Neural-network predictions for materials that may not exist (not simulated directly):

CdY2O4 in No. 227, (100)-oriented surface, from the bulk band edges by ML-r2SCAN meta-GGA → E_vac − E_CBM 2.37 eV
Si68C32 glass (mass density 2.487 g cm⁻³) by ML-r2SCAN+rVV10 (remark: a learned potential made the glass; the potential biases the coordination) → mean coordination number 3.9
Ba2TiGaO6 in No. 225 by ML-r2SCAN meta-GGA → transverse sound velocity 3.44 km/s
Na2SnTcCl8 in No. 9 by ML-r2SCAN+rVV10 → n-type DOS effective mass 9.3 m_0
FrRe3O6F10 in No. 2 by ML-r2SCAN + SOC → r2SCAN+SOC band gap 3.67 eV
ZrTiB4 in No. 191 by ML-r2SCAN meta-GGA → lowest bare plasma energy over all polarisations 4.04 eV
Sr2FeAsO6 in P21/c, at 300 K by ML-r2SCAN+U → median phonon mean free path for heat conduction 6.0 nm
MgSeBi in No. 63 by ML-r2SCAN+rVV10 → ε2^inter(0.5 eV) 3.98